Task: estimate the ML-PBEsol result for Zr3V2As6Pd6 in P42/mmc.
Answer: E(lowest non-FM order) − E(FM) -3 meV per magnetic atom